# Values estimated by a neural network (not simulated directly)

Compound  Space group  System  Method  Isotopically pure lattice thermal conductivity [W/(m K)]
BiPSr3  Pnma  temp. 300 K  ML-r2SCAN+rVV10  0.8